{"compound": "Sr₂GeSe₄", "space_group": "P2₁/m, no. 11", "method": "ML-r2SCAN+rVV10", "longitudinal acoustic velocity [km s⁻¹]": 3.4}
{"compound": "Cs2MgBe6ZnF18", "space_group": "P1", "method": "ML-DFT (r2SCAN)", "longitudinal acoustic velocity [km s⁻¹]": 3.9}
{"compound": "Nb28Al7Cu8P7C15", "space_group": "P31m", "method": "ML-DFT (r2SCAN)", "longitudinal acoustic velocity [km s⁻¹]": 7.0}
{"compound": "intermetallic CaZr₂Ag₃", "space_group": "P4/mmm, no. 123", "method": "ML-DFT (r2SCAN)", "longitudinal acoustic velocity [km s⁻¹]": 4.1}
{"compound": "In5MgAs", "space_group": "P4/mmm", "method": "ML-DFT (r2SCAN)", "longitudinal acoustic velocity [km s⁻¹]": 3.0}
{"compound": "intermetallic Y₅Nb₅Zn₆", "space_group": "Amm2, no. 38", "method": "ML-DFT (r2SCAN)", "longitudinal acoustic velocity [km s⁻¹]": 4.7}
{"compound": "yttrium calcium silicide YCa₃Si₄", "space_group": "P4/mmm, no. 123", "method": "ML-DFT (r2SCAN)", "longitudinal acoustic velocity [km s⁻¹]": 6.4}
{"compound": "SrGe2B2O8", "space_group": "Pnma", "method": "ML-DFT (r2SCAN)", "longitudinal acoustic velocity [km s⁻¹]": 6.3}
{"compound": "Sr2NbBiH4O8", "space_group": "P2/c", "method": "ML-r2SCAN+rVV10", "longitudinal acoustic velocity [km s⁻¹]": 4.5}
{"compound": "hafnium carbide", "space_group": "P6̄m2, no. 187", "method": "ML-DFT (r2SCAN)", "longitudinal acoustic velocity [km s⁻¹]": 6.1}
{"compound": "HfZrTaAu", "space_group": "P4mm", "method": "ML-DFT (r2SCAN)", "longitudinal acoustic velocity [km s⁻¹]": 3.9}
{"compound": "Rh₂Ti₃Hf₃SrBa", "space_group": "R3m, no. 160", "method": "ML-r2SCAN+rVV10", "longitudinal acoustic velocity [km s⁻¹]": 3.5}
{"compound": "Ta3Nb2W", "space_group": "Imma", "method": "ML-DFT (r2SCAN)", "longitudinal acoustic velocity [km s⁻¹]": 4.5}
{"compound": "intermetallic YbVGa₂", "space_group": "P6/mmm, no. 191", "method": "ML-DFT (r2SCAN)", "longitudinal acoustic velocity [km s⁻¹]": 4.5}
{"compound": "europium aluminum indium arsenide Eu₂AlInAs₃", "space_group": "C2/m, no. 12", "method": "ML-DFT (r2SCAN)", "longitudinal acoustic velocity [km s⁻¹]": 3.7}
{"compound": "barium hafnium beryllium fluoride BaHfBeF₈", "space_group": "P1, no. 1", "method": "ML-DFT (r2SCAN)", "longitudinal acoustic velocity [km s⁻¹]": 3.7}
{"compound": "intermetallic MnPt₆Al", "space_group": "P4/mmm, no. 123", "method": "ML-DFT (r2SCAN)", "longitudinal acoustic velocity [km s⁻¹]": 4.5}
{"compound": "Ti₂Ba₂Cl₉F₃", "space_group": "Imm2, no. 44", "method": "ML-DFT (r2SCAN)", "longitudinal acoustic velocity [km s⁻¹]": 3.6}
{"compound": "Ba5Zn4As8", "space_group": "I4/mmm", "method": "ML-r2SCAN+rVV10", "longitudinal acoustic velocity [km s⁻¹]": 4.0}
{"compound": "strontium lanthanum rhenium oxide Sr₂LaReO₆", "space_group": "Fm3̄m, no. 225", "method": "ML-DFT (r2SCAN)", "longitudinal acoustic velocity [km s⁻¹]": 5.3}
{"compound": "intermetallic TaCoMgPd", "space_group": "Pmmm, no. 47", "method": "ML-DFT (r2SCAN)", "longitudinal acoustic velocity [km s⁻¹]": 4.8}
{"compound": "MnGe₂H₈C₂Cl₂", "space_group": "P2₁/m, no. 11", "method": "ML-r2SCAN+rVV10", "longitudinal acoustic velocity [km s⁻¹]": 3.1}
{"compound": "MnCo3Al2", "space_group": "P-3m1", "method": "ML-DFT (r2SCAN)", "longitudinal acoustic velocity [km s⁻¹]": 7.0}
{"compound": "Y2AgN2O", "space_group": "C2/m", "method": "ML-DFT (r2SCAN)", "longitudinal acoustic velocity [km s⁻¹]": 5.6}